Surrogate-model predictions for known or invented materials (not simulated directly)

When a Zr(10-10) contact to ML MoSSe (Se side down) is calculated with ML-r2SCAN+rVV10, the ideal work of separation (unrelaxed) is 2.02 J/m².